Surrogate-model predictions

SiO2 (P3221), I migration by the interstitial mechanism, α-quartz, charge +3; ML-predicted r2SCAN; diffusion barrier 0.82 eV